Machine-learning estimates, not calculations

* HfO2 (space group Pca21), As on Hf's site next to As on Hf's site: ML-predicted HSE06 binding energy (positive if they attract) (As_Hf(-3) + As_Hf(-1) → As_Hf–As_Hf(-4)) 0.38 eV
* corundum (Al<sub>2</sub>O<sub>3</sub>), S<sub>O</sub>–H<sub>i</sub>: ML-estimated HSE06 binding energy (positive if they attract) (S_O(+4) + H_i(+1) → S_O–H_i(+5)) -0.99 eV
* 4H-SiC, Zn<sub>Si</sub>–Mn<sub>i</sub>: ML-estimated HSE06 (remark: shallow levels aren't counted) transition level above valence band (0/-1) 2.18 eV
* Si (space group Fd-3m), Fe migration by the interstitial mechanism, diamond-cubic, charge +3: ML-predicted r²SCAN migration barrier 0.95 eV